Machine-learning estimates for materials that may not exist

| crystal | symmetry | theory | DFT (RPBE) adsorption energy for H* [eV] |
|---|---|---|---|
| MnCo3B2(0 0 1) surface | Pma2 | ML-RPBE | -0.47 |